Surrogate-model predictions for real and hypothetical materials (not simulated directly).

Ru2RhHf8 (space group P4/mmm)
functional: ML-DFT (r2SCAN)
intensity reflection coefficient at 450 nm: 48.9 %

Sr3(BO3)As (space group P63/mmc)
functional: ML-DFT (r2SCAN)
highest polar LO phonon frequency: 1296 1/cm

Zr5Sc (space group P-62m)
functional: ML-DFT (r2SCAN)
minimum unscreened plasma energy over polarizations: 3.09 eV

Fe3Cu3Ga2 (space group Pmmm)
functional: ML-DFT (r2SCAN)
width of the energy range where the principal components of Re ε differ in sign: 0.000 eV

ZrVC (space group Pnma)
functional: ML-DFT (r2SCAN)
σ_abs/V for a small spherical nanoparticle in water at λ = 400–700 nm: 13.6 μm²/μm³

Ca2Zn3Al (space group Fmmm)
functional: ML-DFT (r2SCAN)
lowest volume plasmon energy Ep: 11.6 eV

Hg3MnO4 (space group I-42m)
functional: ML-r²SCAN+U
universal elastic anisotropy index: 3.3

SrP2 (space group P21/c)
functional: ML-r²SCAN+rVV10 and r²SCAN
absolute infrared intensity of the most intense band: 117 km/mol